Surrogate-model predictions

rutile tin dioxide, complex of a substitutional barium impurity at the tin site and a substitutional nitrogen impurity at the oxygen site; ML-predicted HSE (remark: shallow levels aren't counted); charge-state transition level (+/0) referenced to the VBM 1.8 eV
monoclinic hafnium oxide, complex of a substitutional arsenic impurity at the oxygen site and a substitutional calcium impurity at the hafnium site; ML-HSE; E_bind (positive if bound) for As_{O}[5+] + Ca_{Hf}[0] → (As_{O}–Ca_{Hf})[5+] 3.04 eV
3C-silicon carbide, interstitial vanadium diffusion, charge state +3; ML-predicted r²SCAN; migration barrier 3.16 eV
diamond cubic Si in Fd-3m, S on Si's site next to interstitial vanadium (V, which isn't a vacancy); surrogate HSE; E_bind (positive if bound) for n-type limit, EF = Ec 1.65 eV
gallium arsenide, complex of a substitutional chlorine impurity at the arsenic site and a substitutional tungsten impurity at the gallium site; ML-predicted HSE (remark: shallow levels aren't counted); charge-state transition level (2+/+) under the CBM 0.93 eV
zinc-blende ZnS, complex of a substitutional fluorine impurity at the sulfur site and a substitutional lithium impurity at the zinc site; ML-HSE; E_bind (positive if bound) for F_{S}[+] + Li_{Zn}[-] → (F_{S}–Li_{Zn})[0] 1.11 eV
2H-molybdenum disulfide, complex of a substitutional copper impurity at the molybdenum site and interstitial nitrogen; surrogate HSE; E_bind (positive if bound) for neutral defects 1.65 eV
sinoite (disilicon dinitride oxide), complex of a substitutional carbon impurity at the oxygen site and a substitutional sulfur impurity at the oxygen site; surrogate HSE; E_bind (positive if bound) for C_{O}[2-] + S_{O}[0] → (C_{O}–S_{O})[2-] 0.53 eV
β-gallium oxide in C2/m, monoclinic, complex of a substitutional copper impurity at the gallium site and a substitutional nitrogen impurity at the oxygen site; ML-predicted HSE; E_bind (positive if bound) for neutral defects 0.99 eV
HZO in Pc, monoclinic, complex of a substitutional indium impurity at the zirconium site and a substitutional manganese impurity at the hafnium site, an ordered alloy; surrogate HSE; E_bind (positive if bound) for In_{Zr}[-] + Mn_{Hf}[2-] → (In_{Zr}–Mn_{Hf})[3-] -0.22 eV
gallium nitride, complex of a substitutional lutetium impurity at the gallium site and a substitutional sulfur impurity at the nitrogen site; ML-estimated HSE; E_bind (positive if bound) for Lu_{Ga}[0] + S_{N}[+] → (Lu_{Ga}–S_{N})[+] -0.16 eV
aluminum nitride, complex of a substitutional silicon impurity at the aluminum site and a substitutional zinc impurity at the aluminum site; estimated HSE; E_bind (positive if bound) for Si_{Al}[+] + Zn_{Al}[0] → (Si_{Al}–Zn_{Al})[+] 0.16 eV
wurtzite BeO in P63mc, Se on O's site next to interstitial Ni; ML-predicted HSE; E_bind (positive if bound) for Se_{O}[+] + Ni_{i}[2+] → (Se_{O}–Ni_{i})[3+] -1.01 eV
In2O3 in Ia-3, B migration by the interstitial mechanism, bixbyite, charge +1; ML-estimated r²SCAN; migration barrier 1.5 eV
diamond (carbon), complex of a substitutional gallium dopant and a substitutional phosphorus dopant; ML-HSE; E_bind (positive if bound) for EF = Ev + Eg/2 -0.34 eV
IGZO in P2/m, monoclinic, complex of a substitutional arsenic impurity at the oxygen site and interstitial iron, an ordered alloy; estimated HSE; E_bind (positive if bound) for As_{O}[5+] + Fe_{i}[3+] → (As_{O}–Fe_{i})[8+] -2.7 eV
corundum alumina, aluminum-vacancy-assisted migration of aluminum-site niobium, charge state -1; ML-r²SCAN; migration barrier 2.75 eV
boron nitride in F-43m, cubic, complex of a boron-site vacancy and interstitial copper; ML-estimated HSE; E_bind (positive if bound) for neutral defects 7.58 eV
gallium antimonide, Zr_{i} diffusion, charge state +2; estimated HSE; migration barrier 1.64 eV
α-quartz SiO2 in P3221, Re on Si's site next to a vacancy of O; ML-predicted HSE; E_bind (positive if bound) for Re_{Si}[0] + V_{O}[0] → (Re_{Si}–V_{O})[0] 1.27 eV
hexagonal La2O3 in P-3m1, Mg on La's site next to Sr on La's site; ML-estimated HSE (remark: shallow levels aren't counted); charge-state transition level (0/2-) referenced to the VBM 1.01 eV
cubic scandium oxide in Ia-3, cubic, complex of a substitutional nitrogen impurity at the oxygen site and a substitutional tungsten impurity at the scandium site; ML-estimated HSE (remark: shallow levels aren't counted); charge-state transition level (4+/2+) referenced to the VBM 0.79 eV
monoclinic zirconia in P21/c, monoclinic, complex of a substitutional barium impurity at the zirconium site and a substitutional niobium impurity at the zirconium site; surrogate HSE; E_bind (positive if bound) for Ba_{Zr}[2-] + Nb_{Zr}[+] → (Ba_{Zr}–Nb_{Zr})[-] 0.64 eV
zinc oxide, complex of a substitutional gallium impurity at the zinc site and a substitutional magnesium impurity at the zinc site; estimated HSE; E_bind (positive if bound) for n-type limit, EF = Ec -0.02 eV
anatase (titanium dioxide), complex of a substitutional carbon impurity at the titanium site and a substitutional chlorine impurity at the oxygen site; ML-predicted HSE; E_bind (positive if bound) for C_{Ti}[0] + Cl_{O}[7+] → (C_{Ti}–Cl_{O})[7+] 2.24 eV
TaN in P-6m2, As migration by the vacancy mechanism, WC-type, on Ta's site, paired with a vacancy of Ta; estimated r²SCAN; migration barrier 3.2 eV
aluminum, aluminum-vacancy-assisted migration of aluminum-site titanium; ML-predicted r²SCAN; migration barrier 1.51 eV
alpha-tin monoxide, complex of a substitutional carbon impurity at the oxygen site and a substitutional titanium impurity at the tin site; ML-HSE; E_bind (positive if bound) for C_{O}[0] + Ti_{Sn}[0] → (C_{O}–Ti_{Sn})[0] 0.07 eV
zinc telluride, zinc-vacancy-assisted migration of zinc-site germanium, charge state -2; surrogate HSE; migration barrier 1.68 eV